Output of a DFT surrogate for real and hypothetical materials (not calculations)

When the point defect V_N in C4H3BrN2 (space group P21/c) is calculated with ML-HSE06 (remark: further charges may be stable), the (+/0) donor level above the valence band is 0.75 eV.

When the point defect V_O in Sr9Ga6Fe4Cu4O26 (space group C2/m) is calculated with ML-DD-RSH-CAM (remark: further charges may be stable), the (+/0) donor level above the valence band is 2.19 eV.

We ran ML-HSE06 on the point defect Nd_Sr in Sr4Ti3O10 (space group Fmm2) (remark: further charges may be stable; 4f levels left out) and found that its (+/0) donor level above the valence band is 3.66 eV.

When the point defect Cr_In in ordered In0.75Al0.25As (space group P-43m) is calculated with ML-DD-RSH-CAM (remark: further charges may be stable), the (+/0) donor level above the valence band is 0.03 eV.

We ran ML-HSE06 on interstitial O in Dy2O3 (space group Ia-3) (remark: further charges may be stable; 4f levels left out) and found that its (+/0) donor level above the valence band is 0.61 eV.

We ran ML-HSE06 on La on Ca's site in Ca2TiSnSi2O10 (space group P-1) (remark: further charges may be stable) and found that its (+/0) donor level above the valence band is 3.92 eV.

We ran ML-HSE06 on the point defect Bi_Rb in RbBiS2 (space group R-3m) (remark: further charges may be stable) and found that its (+/0) donor level above the valence band is 2.01 eV.

We ran ML-r2SCAN+rVV10 with HSE06 band edges on Cl on S's site in MoSeS (space group P-3m1) (remark: further charges may be stable) and found that its (+/0) donor level above the valence band is 0.84 eV.

We ran ML-r2SCAN+rVV10 with HSE06 band edges on W on Mo's site in MoO3 (space group P21/m) (remark: further charges may be stable) and found that its (+/0) donor level above the valence band is 1.04 eV.

When the point defect Si_Ge in ordered BaGe0.5Si1.5 (space group Pnma) is calculated with ML-HSE06 (remark: further charges may be stable), the (+/0) donor level above the valence band is 0.08 eV.

When the point defect N_Ge in Ge7Si25 (space group P1) is calculated with ML-HSE06 (remark: further charges may be stable), the (+/0) donor level above the valence band is 0.11 eV.

We ran ML-DD-RSH-CAM on the point defect V_O in BaSr2GaO4F (space group I4/mcm) (remark: further charges may be stable) and found that its (+/0) donor level above the valence band is 4.04 eV.

When the point defect Ru_Y in YAgS2 (space group P212121) is calculated with ML-r2SCAN with HSE06 band edges (remark: further charges may be stable), the (+/0) donor level above the valence band is 0.61 eV.

We ran ML-HSE06 on the point defect V_Se in InSnSe3 (space group P-31m) (remark: further charges may be stable) and found that its (+/0) donor level above the valence band is 0.45 eV.

We ran ML-DD-RSH-CAM on the point defect La_Hg in Cu2HgGeSeS3 (space group Cm) (remark: further charges may be stable) and found that its (+/0) donor level above the valence band is 1.27 eV.

We ran ML-DD-RSH-CAM on the point defect Si_B in CaMgB14 (space group Imma) (remark: further charges may be stable) and found that its (+/0) donor level above the valence band is 1.75 eV.